Surrogate-model predictions for materials that may not exist (not first-principles results)

Calculations on Cs4Mg2H2O5 (space group C2/m, No. 12) with ML-r2SCAN meta-GGA yield an ε_elec from r2SCAN of 2.92.
With ML-r2SCAN+rVV10, we obtain for CsCl-type YbPd(110)/tetragonal InGaSb2(112) [zincblende (110)] (remark: this method failed a lab check) a work of separation of 1.64 J/m².
With ML-HSE06 + SOC, we obtain for the Zn0.1875Cd0.8125S0.625Se0.375–Mg0.625Cd0.375S heterointerface on a (110) GaAs substrate (remark: this method failed a lab check) a valence band offset ΔEv (positive if lower in the second layer) of 0.90 eV.
Calculations on Ba6Zn12I6Br2N9Cl (space group P-3m1, No. 164) with ML-r2SCAN meta-GGA yield an ε_elec from r2SCAN of 4.88.
With ML-r2SCAN meta-GGA, we obtain for a neutral vacancy on the O sublattice (V_O) in Yb2Ca4O9 (space group P-3c1, No. 165) (O-rich) a formation enthalpy of 0.23 eV.
Calculations on BiMnTe2Br (space group Pnma, No. 62) with ML-r2SCAN+rVV10 (remark: without LO-TO splitting) yield a highest optical phonon frequency at Γ of 179 1/cm.
With ML-r2SCAN meta-GGA, we obtain for CaMgHgF6 (space group P-31c, No. 163) a high-frequency dielectric constant ε∞ of 2.34.
Calculations on bcc W(110)/orthorhombic SrNb6O16(010) with ML-r2SCAN+rVV10 (remark: this method failed a lab check) yield a work of separation of 2.23 J/m².
Calculations on Mg2Ni5GaB2 (space group P4/mbm, No. 127) with ML-r2SCAN meta-GGA yield a bare plasma frequency ωpl of 4.13 eV.
With ML-r2SCAN+rVV10, we obtain for AgCr2Bi3 (space group P4/mmm, No. 123) a predicted band gap of 0.00 eV.
Calculations on Im-3m Fe(111) on P63/mmc MgMoN2(0001) with ML-r2SCAN+rVV10 with HSE06 band edges (remark: this method failed a lab check) yield a ΦBn of 1.33 eV.
With ML-r2SCAN meta-GGA, we obtain for 6H-SiC(000-1) contacted by YSn3 an interface energy per unit area of 1.26 J/m².
With ML-r2SCAN+rVV10, we obtain for cubic Mo3Si(100)/β-Mo2N(001) (remark: this method failed a lab check) a work of separation of 4.06 J/m².
With ML-r2SCAN meta-GGA, we obtain for the (102) surface of Hf3Ta3Nb5Zn2Fe11 (space group I-4) an E_surf of 2.60 J/m².
Calculations on Fe3Ag2 (space group R-3m, No. 166) with ML-r2SCAN meta-GGA yield a rigidity modulus of 40.9 GPa.
Calculations on K4NaMg2C2ClO8 (space group P-1, No. 2) with ML-r2SCAN meta-GGA yield a high-frequency dielectric constant ε∞ of 2.35.
With ML-r2SCAN+U, we obtain for Cs8Tl4Ni4Br15Cl5O4 (space group R3m) an effective hole mass of 2.84 mₑ.
Calculations on Pbcn CaNb2O6(100) on P21/m V2O5(001) with ML-r2SCAN+rVV10 with HSE06 band edges yield a valence band offset ΔEv (positive if lower in the substrate) of 1.85 eV.
Calculations on Au3SnBi2 (space group Cmcm, No. 63) with ML-DFT (PBEsol) yield a bulk resistivity at room temperature of 25.5 micro-ohm cm.
Calculations on non-crystalline 75ZnO–18SrO–7ZrO2 (mol%) with ML-r2SCAN meta-GGA (remark: a learned potential made the glass) yield a total dielectric constant (electronic + ionic) of 13.4.
Calculations on ordered Sn0.125Ge0.5Si0.375 (space group I-42m, No. 121) (temperature: 300) with ML-r2SCAN meta-GGA yield a lattice contribution to the thermal conductivity at 300 K (directional average, single isotope per element, r2SCAN + BTE) of 47 W/(m K).
With ML-r2SCAN+rVV10 with HSE06 band edges, we obtain for 1L PdSe2/W(110) (remark: this method failed a lab check) a ΦBn of 1.14 eV.
Calculations on a neutral vacancy on the N sublattice (V_N) in Mn8GaSi7N16 (space group P-4, No. 81) (N-rich) with ML-r2SCAN meta-GGA yield a formation enthalpy of 2.61 eV.
With ML-r2SCAN with HSE06 band edges, we obtain for GaP(001) contacted by ScCu (remark: this method failed a lab check) a ΦBn of 0.83 eV.